Estimated by a model fitted to DFT

## rutile TiO2 [P42/mnm], nearest-neighbour configuration of an interstitial Cu atom and S on the O sublattice
surrogate HSE06 results
stabilization energy of the pair in S_O(0) + Cu_i(+1) → S_O–Cu_i(+1): 0.32 eV

## cassiterite (SnO2), Ca_Sn-Sb_Sn complex
ML-estimated HSE06 results
binding energy (positive if they attract) (Ca_Sn(0) + Sb_Sn(+1) → Ca_Sn–Sb_Sn(+1)): 0.34 eV

## β-Si3N4, complex of silver on the silicon site and silicon replacing a nitrogen atom
surrogate HSE06 results
energy lowering upon pairing, Ag_Si(-3) + Si_N(-1) → Ag_Si–Si_N(-4): -0.2 eV

## α-quartz SiO2, nearest-neighbor pair of substitutional Zr on the Si sublattice and Te on the O site
ML-estimated HSE06 results
binding energy (attraction positive) for Te_O(+2) + Zr_Si(0) → Te_O–Zr_Si(+2): 1.97 eV

## litharge-type SnO, Y on Sn's site next to interstitial Li
surrogate HSE06 results
fixed-charge binding energy (q = 0): -0.26 eV

## θ-Al2O3, complex of a C_Al substitution and a Fe_Al substitution
ML-HSE06 results
binding energy (attraction positive) for C_Al(-2) + Fe_Al(-1) → C_Al–Fe_Al(-3): 0.19 eV

## wurtzite GaN, Be interstitial directly beside the H_i defect
ML-estimated HSE06 results
energy gain upon Be_i(+2) + H_i(-1) → Be_i–H_i(+1): 2.06 eV

## silicon, interstitial Fe next to an extra, interstitial Li atom
estimated HSE06 results
binding energy for Fe_i(+1) + Li_i(+1) → Fe_i–Li_i(+2): -0.25 eV

## bulk 2H-MoS2, Ni at an interstitial site with Si on the Mo sublattice as its nearest neighbour
ML-HSE06 results
binding energy for all-neutral constituents: 1.49 eV

## 4H-SiC, Sc_Si-Te_Si pair
ML-HSE06 results
equilibrium binding energy at the valence band's top: 0.43 eV

## cubic Y2O3 [Ia-3], substitutional La on the Y sublattice next to N at an O site
ML-HSE06 results
binding energy (positive if they attract) (La_Y(0) + N_O(0) → La_Y–N_O(0)): 0.11 eV

## zinc-blende InP, substitutional Al on the In sublattice paired with a Ge atom occupying an In site
ML-HSE06 results
binding energy (positive if they attract) (Fermi level at mid-gap): -0.06 eV

## β-Ga2O3, nearest-neighbor pair of substitutional Mg on the Ga sublattice and B at a Ga site
surrogate HSE06 results
binding energy (positive if they attract) (B_Ga(0) + Mg_Ga(-1) → B_Ga–Mg_Ga(-1)): 0.16 eV

## MgO [Fm-3m], first-neighbour pair formed by Fe at an interstitial site and a single C interstitial
estimated HSE06 results
binding energy with the Fermi level at the conduction band's bottom: 0.99 eV

## bixbyite In2O3, Ca at an In site next to a H_i interstitial
ML-HSE06 results
association energy for Ca_In(0) + H_i(+1) → Ca_In–H_i(+1): 0.46 eV

## SiGe, ordered as zinc blende (the real alloy is random), P occupying one Ge site with B at a site normally held by Ge as its nearest neighbour
estimated HSE06 results
charge-conserving binding energy for B_Ge(-1) + P_Ge(+1) → B_Ge–P_Ge(0): 0.2 eV

## crystalline InGaZnO4, with Ga and Zn ordered in rows, In interstitial in the first coordination shell of the O_Zn substitutional defect
ML-predicted HSE06 results
binding energy of the pair in charge state 0: 4.52 eV

## zircon-type HfSiO4, Mo_Si-Zn_Si complex
surrogate HSE06 results
equilibrium binding energy at the valence band's top: -0.4 eV

## zinc-blende GaAs, Hf in place of one Ga atom paired with a vacancy on the As site
ML-estimated HSE06 results
binding energy of the pair in charge state -1: 1.11 eV

## h-BN, substitutional Ag on the B site immediately neighbouring Y occupying one B site
ML-estimated HSE06 results
equilibrium binding energy at the conduction band's bottom: 0.49 eV

## 2H-WS2 [P63/mmc], complex of fluorine replacing a sulfur atom and a copper atom at an interstitial site
surrogate HSE06 results
neutral complex dissociation energy: 1.03 eV

## wurtzite AlN [P63mc], Mn occupying one Al site and an interstitial Na atom side by side
ML-predicted HSE06 results
binding energy (positive if they attract) (Mn_Al(-1) + Na_i(+1) + e⁻ → Mn_Al–Na_i(-1)): 0.91 eV

## diamond (C), Na_i-O_i pair
ML-HSE06 results
energy gain upon Na_i(+1) + O_i(0) → Na_i–O_i(+1): 0.97 eV

## Hf0.5Zr0.5O2 in hafnia's polar orthorhombic form, with Hf and Zr in alternate (001) planes, substitutional Cd on the Hf sublattice paired with a F_O substitution
ML-HSE06 results
reaction energy gain for Cd_Hf(-2) + F_O(+1) → Cd_Hf–F_O(-1): 0.78 eV

## ZnTe [F-43m], Ge on Zn's site next to Mo on Zn's site
ML-HSE06 results
binding energy for Ge_Zn(0) + Mo_Zn(0) → Ge_Zn–Mo_Zn(0): 0.19 eV

## monoclinic HfO2 [P21/c], vacancy of Hf next to interstitial Be
surrogate HSE06 results
energy lowering upon pairing, v_Hf(-4) + Be_i(+2) → v_Hf–Be_i(-2): 4.56 eV

## cuprite Cu2O, substitutional Ba on the Cu site adjacent to the O vacancy
ML-predicted HSE06 results
association energy for Ba_Cu(+1) + v_O(0) → Ba_Cu–v_O(+1): 0.25 eV

## monoclinic ZrO2, Ga_Zr substitution paired with rhenium replacing a zirconium atom
ML-estimated HSE06 results
pair binding energy for a Fermi level at mid-gap: 0.65 eV

## rutile GeO2, P_Ge substitution next to interstitial beryllium
ML-predicted HSE06 results
binding energy for P_Ge(+1) + Be_i(+2) → P_Ge–Be_i(+3): -0.49 eV

## zinc-blende GaP [F-43m], Ni atom at an interstitial site beside Sr substituting for Ga
ML-predicted HSE06 results
binding energy (Fermi level at mid-gap): 0.26 eV